Estimates, from a fitted model

Table. ML-estimated lattice parameter a [Å].
LiCaAs (P4/nmm) 5.228
PdAsTe (P4/nmm) 6.005
Y$_4$MgIr (F$\bar{4}$3m) 13.75
PH$_2$ (Fm$\bar{3}$m) 6.50
BaK$_2$MgO$_8$P$_2$ (P$\bar{3}$) 5.361
NiS$_{0.9}$Se$_{1.1}$ (Pa$\bar{3}$) 6.038
Sr$_3$Ta$_6$Ir$_4$O$_{26}$ (P$\bar{6}$2m) 7.28
Ge5Sn2Al (I4/mcm) 6.99
LuGa (Fm$\bar{3}$m) 5.205
ScNi$_4$Pb (F$\bar{4}$3m) 7.14
LaCo1.98Ni0.02P2 (I4/mmm) 3.827
Sb$_2$Pt$_3$S$_2$ (I2$_1$3) 8.53
CeMg$_2$Ir (Fm$\bar{3}$m) 7.84
Cs3MnH5 (I4/mcm, No. 140) 8.29
Pr$_2$CaZnSe$_5$ (I4/mcm) 8.42
Sb4AgGaC4 (P-43m) 7.67
Li8Sn2P (R-3m) 5.168
GdPtAl (P63/mmc) 6.54
YBaCo$_{1.1}$Fe$_{2.9}$O$_7$ (P31c) 5.767
HgMnS (P213) 5.456
CaK$_2$Ta$_2$O$_7$ (I4/mmm) 3.974
Au9HoPd4Si6 (P42/nmc, No. 137) 6.94
Pr$_3$HfAs$_5$ (P6$_3$/mcm) 8.98
KTl$_9$Co$_2$ (P6/mmm) 8.66
SrPbO$_2$ (P3$_1$21) 6.57
Bi0.94Sb0.06 (R-3m) 4.585
K$_3$Mo$_2$I$_9$ (P6$_3$/m) 8.55
K$_3$SiF$_7$ (P4/mbm) 7.84
NdSiNO$_2$ (P6$_3$/mcm) 7.63
CuNiPt$_6$ (Pm$\bar{3}$m) 4.330
KCdCrF$_6$ (P$\bar{3}$1c) 7.36
Na2Al4O7 (I41cd) 8.78